Estimated by a model fitted to DFT

At the ML-estimated r2SCAN+rVV10 level, a film of tetragonal PdHg (101) on tetragonal Cr5B3 (112) shows a work of separation of 3.1 J/m².

At the ML-estimated r2SCAN+rVV10 level, P63/mmc Tc(0001) on R-3c TeO3(0001) (remark: this method failed a lab check: work of separation) shows a work of separation of 5.5 J/m².

At the ML-estimated r2SCAN+rVV10 level, a film of tetragonal MnPd (101) on hexagonal YSi2 (10-11) shows a work of separation of 2.8 J/m².

At the ML-estimated r2SCAN+rVV10 level, a film of monoclinic ZrTe3 (10-1) on cubic GaAs (110) (remark: this method failed a lab check: work of separation) shows a work of separation of 0.7 J/m².

At the ML-estimated r2SCAN+rVV10 level, a film of tetragonal SnO (001) on cubic ZnGa2O4 (100) shows a work of separation of 0.8 J/m².

According to ML-estimated r2SCAN+rVV10, Fm-3m HfC(100) on R-3m PdCoO2(01-12) has a work of separation of 1.6 J/m².

According to ML-estimated r2SCAN+rVV10, Fe(110) on YB6(111) (calcium hexaboride structure) (remark: this method has passed no lab check, and failed one on pairs that react) has a work of separation of 3.2 J/m².

At the ML-estimated r2SCAN+rVV10 level, F-43m InP(110) on R-3m NaInSe2(10-14) shows a work of separation of 0.6 J/m².

According to ML-estimated r2SCAN+rVV10, a film of cubic VRh3 (111) on tetragonal BiOCl (001) (remark: this method failed a lab check: work of separation) has a work of separation of 0.7 J/m².

According to ML-estimated r2SCAN+rVV10, the quartz-type GeO2 (0001)/Ag (001) interface (remark: this method failed a lab check: a work of adhesion's change between two substrates) has a work of separation of 0.5 J/m².

According to ML-estimated r2SCAN+rVV10, I-42d CuAlTe2(103) on Pnnm InS(101) has a work of separation of 0.4 J/m².

According to ML-estimated r2SCAN+rVV10, a film of tetragonal MoO2 (100) on orthorhombic SrCaGe (001) (remark: this method failed a lab check: work of separation) has a work of separation of 1.6 J/m².